NbSi$_2$/AlGaN$_2$(0001) / ML-r2SCAN with HSE06 band edges (remark: this method failed a lab check) / electron barrier: 1.7 eV
KSb$_{0.5}$Ta$_{0.5}$O$_3$/Ba$_{0.5}$Sr$_{0.5}$Hf$_{0.75}$Ti$_{0.25}$O$_3$ heterojunction on a (001) Sr$_{0.5}$Ca$_{0.5}$ZrO$_3$ substrate / an ML model of a dielectric-dependent hybrid with spin–orbit coupling (remark: this method failed a lab check) / hole barrier from the first layer into the second: -0.2 eV
BaCu$_2$Sb$_2$ (I4/mmm, no. 139), neutral antimony vacancy (VSb), at the Sb-rich extreme / ML-r2SCAN / formation energy: 0.8 eV
melt-quenched amorphous Y$_{22}$Te$_{33}$Se$_{45}$ (at.%) / ML-r2SCAN+rVV10 (remark: a learned potential made the glass) / density: 5.2 g/cm³
interface between Mo$_3$Nb and a-Al$_2$O$_3$ / ML-r2SCAN (remark: a learned potential made the glass) / unrelaxed work of separation: 2.4 J/m²
Fe$_3$CoRh$_{12}$ (P4/mmm, no. 123) / ML-r2SCAN / plasma frequency: 4.8 eV
film of Pt(001) on SnO$_2$(101) / ML-r2SCAN+rVV10 with HSE06 band edges / electron barrier: 0.4 eV
InMo$_3$SO$_3$F$_{12}$ (P2$_1$/c, no. 14) / ML-HSE06 / predicted band gap: 2.1 eV